Machine-learning estimates, not calculations

Crystal; Functional; Remark; Work of separation [J/m²]
Fd-3m LaPt2(100) on Fm-3m LiBr(100); ML-predicted r²SCAN+rVV10; this method failed a lab check: work of separation; 0.63
fcc Cu(100) on a delafossite PtCoO2(01-12) substrate; ML-predicted r²SCAN+rVV10; -; 2.45
tetragonal SrO2(001) on a cubic Cu3NbS4(100) substrate; ML-predicted r²SCAN+rVV10; -; 0.6
Fm-3m ZrO2(110) on P-4m2 CdZnTe2(100) [zincblende (110)]; ML-predicted r²SCAN+rVV10; -; 0.66
orthorhombic Ca2Sn(001) on a tetragonal PbTiO3(100) substrate; ML-predicted r²SCAN+rVV10; -; 1.93